- Nd(SO₃)Cl in Pnma: ML-r²SCAN shifted to the HSE06 gap optical absorption edge at 10 μm⁻¹ (direct transitions only) 6.44 eV
- Co₂Ni₆Pt in C2/m: ML-r2SCAN E_coh 4.81 eV atom⁻¹
- Sr₃V₂H₂O₅ in Immm, (001)-oriented surface, from the bulk band edges: ML-HSE06 EA 0.71 eV
- Ca₃Hf₂TiN₆ in C2/m: ML-GW (G₀W₀@r²SCAN) predicted minimum direct band gap 1.91 eV
- HfRhSb in F4̄3m, 300 K: ML-r2SCAN coherences' conductivity κ_C as a percentage of total lattice thermal conductivity 0.1
- SbVO₅ in P4/n, 300 K: ML-r2SCAN coherences' conductivity κ_C as a percentage of total lattice thermal conductivity 4.3
- Sr₂PdPt₃B₄ in P4̄m2: ML-r2SCAN Im ε_inter at ħω = 0.75 eV 40.1
- YMn₂Re₂Si₄Pd₂ in R3m: ML-r2SCAN DOS spin polarization at E_F 1 %
- YNi4In3O14 in R-3m, at 300 K: ML-r²SCAN+U thermal diffusivity α (lattice only) 1.52 mm²/s
- InSnIr2 in Pm-3m: ML-r2SCAN daylight transmittance of a 10 nm film 28.7 %
- Y₁₅Co₄Te₂Mo₂S in Fmm2: ML-r2SCAN R(650 nm) 50.8 %
- Ca6AlAsN4 in Fmmm: ML-r2SCAN m_h* (DOS) 1.87 m₀